Estimated by a model fitted to DFT

Co2MnGa (110) deposited on Sn (100)
functional: ML-estimated r²SCAN+rVV10
work of separation: 2.3 J/m²

FeRh (110) deposited on LiGa (110)
functional: ML-estimated r²SCAN+rVV10
work of separation: 2.85 J/m²